formula & symmetry & system & functional & remark & result \\
\hline
La2CdZnTe5 & Cmc21 & Au on Zn's site & ML-DFT-HSE06 & further charges may be stable & (+/0) CTL above the VBM 0.2 eV \\
magnesium silicon arsenide (101)/Ca4Sb2O(001) & - & - & ML-r2SCAN+rVV10 & this method failed a lab check & work of separation W_sep 0.7 J/m2 \\
BiAlPd5 & P4/mmm & (102) slab & ML-DFT-r2SCAN & - & E_vac − EF 4.6 eV \\
Ag4Zn2VTaO4F10 & P21/m & F_Ta–Ta_F double antisite, charge: 0 & ML-DFT-r2SCAN & - & energy required to interchange two atoms on nearby lattice sites 7.2 eV \\
Ba4In4Sb2Pt5 & C2/m & - & ML-r2SCAN+rVV10 & - & ωp 2.9 eV \\
β-Al0.25In0.25Ga1.5O3/β-Al0.5Ga1.5O3 heterojunction, coherently strained to (−201)-oriented β-Al0.75Ga1.25O3 & - & - & an ML model of a dielectric-dependent hybrid + spin-orbit coupling & this method failed a lab check & conduction band lineup (β-Al0.5Ga1.5O3 measured from β-Al0.25In0.25Ga1.5O3) 0.3 eV \\
In0.125Ga0.875As0.6875Sb0.3125/Al0.875Ga0.125As0.375Sb0.625 heterojunction, coherently strained to (001)-oriented GaSb & - & - & ML-HSE06 + spin-orbit coupling & this method failed a lab check & valence band lineup (In0.125Ga0.875As0.6875Sb0.3125 measured from Al0.875Ga0.125As0.375Sb0.625) 0.3 eV \\
amorphous SiO2/HfO2 with an oxide layer of 50% Be and 50% Po & - & - & ML-DFT-r2SCAN & a learned potential made the glass; this method failed a lab check; the HfO2 is largely crystalline & threshold voltage shift ΔVth -0.63 V \\
zinc(0001) on a barium tungstate (101) substrate & - & - & ML-r2SCAN+rVV10 & this method failed a lab check & work of separation W_sep 0.5 J/m2 \\
Zr13Si3B20 & P-3m1 & - & ML-DFT-r2SCAN & - & bulk modulus B0 208 GPa \\
AlCa3N & Pm-3m & - & ML-DFT-r2SCAN & - & formation energy -0.6 eV/atom \\
Sr3Na4SI2O7 & P21 & (100) slab, from the bulk band edges & ML-r2SCAN+rVV10 & - & valence band maximum below the vacuum level 4.4 eV \\